ML estimates for known or invented materials

We ran ML-r2SCAN on the (001) face of YTlP2S7 in C2, #5 and found that its surface energy is 0.1 J m⁻².

We ran ML-r²SCAN+rVV10 on Pb(001) on TaN-terminated Ta2N(−12−11) (remark: this method failed a lab check) and found that its work of separation W_sep is 1.9 J m⁻².

When Zn5O4F2 in Pnnm, #58 is calculated with ML-r2SCAN, the E_form is -1.8 eV per atom.

We ran ML-r2SCAN on PtZn7Be7SrS17 in P-1, #2 and found that its static dielectric constant is 11.